# Neural-network predictions for possibly hypothetical materials (not calculations)

Crystal; Method; Remark; Conduction band lineup (second layer measured from the first layer) [eV]
strontium stannate/Ba₀.₅Pb₀.₅HfO₃, strained to Sr₀.₅Ca₀.₅SnO₃ (001); an ML model of a dielectric-dependent hybrid + spin-orbit coupling; this method failed a lab check; 0.7
KTa₀.₅Sb₀.₅O₃/lanthanum gallate, strained to KTaO₃ (001); an ML model of a dielectric-dependent hybrid + spin-orbit coupling; this method failed a lab check; 0.9
β-Al₁.₅In₀.₅O₃/β-Al₀.₅In₀.₂₅Ga₁.₂₅O₃, strained to β-Al₀.₂₅In₀.₂₅Ga₁.₅O₃ (2̄01); an ML model of a dielectric-dependent hybrid + spin-orbit coupling; this method failed a lab check; -0.7
potassium niobate/LaAl₀.₇₅Lu₀.₂₅O₃, strained to SrTiO₃ (001); an ML model of a dielectric-dependent hybrid + spin-orbit coupling; this method failed a lab check; 3.4
β-Al₀.₂₅In₀.₂₅Ga₁.₅O₃/β-AlGaO₃, strained to β-Al₀.₇₅Ga₁.₂₅O₃ (001); an ML model of a dielectric-dependent hybrid + spin-orbit coupling; this method failed a lab check; 1.0
β-Al₀.₅Ga₁.₅O₃/β-Al₀.₇₅In₀.₂₅GaO₃, strained to β-AlGaO₃ (2̄01); an ML model of a dielectric-dependent hybrid + spin-orbit coupling; this method failed a lab check; 0.1
β-In₀.₅Ga₁.₅O₃/β-Al₁.₅Ga₀.₅O₃, strained to β-In₀.₂₅Ga₁.₇₅O₃ (001); an ML model of a dielectric-dependent hybrid + spin-orbit coupling; this method failed a lab check; 1.4
β-Al₀.₇₅In₀.₅Ga₀.₇₅O₃/β-AlGaO₃, strained to β-Al₁.₂₅In₀.₅Ga₀.₂₅O₃ (001); an ML model of a dielectric-dependent hybrid + spin-orbit coupling; this method failed a lab check; 0.8
β-Ga₂O₃/β-Al₀.₂₅In₀.₅Ga₁.₂₅O₃, strained to β-Al₀.₅Ga₁.₅O₃ (2̄01); an ML model of a dielectric-dependent hybrid + spin-orbit coupling; this method failed a lab check; -0.1
KTa₀.₂₅Nb₀.₇₅O₃/potassium tantalate, strained to AgNbO₃ (001); an ML model of a dielectric-dependent hybrid + spin-orbit coupling; this method failed a lab check; 0.6
β-Al₁.₅Ga₀.₅O₃/β-Al₀.₂₅In₀.₅Ga₁.₂₅O₃, strained to β-AlGaO₃ (010); an ML model of a dielectric-dependent hybrid + spin-orbit coupling; this method failed a lab check; -1.9
lead hafnate/LaGa₀.₂₅Sc₀.₇₅O₃, strained to KTaO₃ (001); an ML model of a dielectric-dependent hybrid + spin-orbit coupling; this method failed a lab check; 2.6
Ba0.5Ca0.5TiO3/SrTiO3 on AgNbO3(001); an ML model of a dielectric-dependent hybrid + spin-orbit coupling; this method failed a lab check; 0.1
β-Al₀.₅Ga₁.₅O₃/β-AlIn₀.₅Ga₀.₅O₃, strained to β-AlGaO₃ (2̄01); an ML model of a dielectric-dependent hybrid + spin-orbit coupling; this method failed a lab check; -0.2
potassium niobate/KTa₀.₅Sb₀.₅O₃, strained to LaGa₀.₂₅Sc₀.₇₅O₃ (001); an ML model of a dielectric-dependent hybrid + spin-orbit coupling; this method failed a lab check; 1.5
yttrium indium oxide/KTa₀.₅Sb₀.₅O₃, strained to LaAlO₃ (001); an ML model of a dielectric-dependent hybrid + spin-orbit coupling; this method failed a lab check; -0.2